{"compound": "yttrium(III) fluoride (YF3)", "space_group": "P63/m", "system": "calcium substitutional on yttrium", "method": "ML-r2SCAN with HSE06 band edges", "remark": "further charges may be stable", "acceptor ionization energy (0/-) [eV]": 2.63}
{"compound": "Mg2GaSbN4", "space_group": "Pmn21", "system": "zinc substitutional on gallium", "method": "ML-r2SCAN with HSE06 band edges", "remark": "further charges may be stable", "acceptor ionization energy (0/-) [eV]": 0.86}
{"compound": "gallium sesquitelluride (Ga2Te3)", "space_group": "Cc", "system": "tellurium-on-gallium antisite", "method": "ML-HSE06 hybrid DFT", "remark": "further charges may be stable", "acceptor ionization energy (0/-) [eV]": 0.45}
{"compound": "iron diselenide (FeSe2)", "space_group": "Pnnm", "system": "nitrogen substitutional on selenium", "method": "ML-r2SCAN with HSE06 band edges", "remark": "further charges may be stable", "acceptor ionization energy (0/-) [eV]": 0.99}